Estimated by a model fitted to DFT

surrogate r2SCAN+rVV10 run on I4/mcm Zr2Ni(110) on Fm-3m Ag(111) finished: work of interfacial separation = 2.7 J/m2
surrogate r2SCAN+rVV10 run on fcc Au(110)/cubic ScS(100) interface finished: work of interfacial separation = 1.8 J/m2
surrogate r2SCAN+rVV10 run on Sb(0001) on ThO2(110) (fluorite structure) (remark: this method failed a lab check: a work of adhesion's change between two substrates) finished: work of separation (WoS) = 0.5 J/m2
surrogate r2SCAN+rVV10 run on tetragonal GeO2(101)/tetragonal Ba2TiSi2O8(100) interface finished: work of interfacial separation = 1.1 J/m2
surrogate r2SCAN+rVV10 run on A-type Nd2O3(0001)/cubic ZnS(111)B interface finished: work of interfacial separation = 0.7 J/m2
surrogate r2SCAN+rVV10 run on tetragonal ZrAl3(101)/tetragonal AgAlSe2(101) interface (remark: this method failed a lab check: work of separation) finished: work of interfacial separation = 1.6 J/m2
surrogate r2SCAN+rVV10 run on trigonal Zr5Te6(10-10)/cubic Mo3Ge(111) interface finished: work of interfacial separation = 2.7 J/m2
surrogate r2SCAN+rVV10 run on hexagonal Mg(0001)/tetragonal CaMoO4(101) interface (remark: this method failed a lab check: work of separation) finished: work of interfacial separation = 0.6 J/m2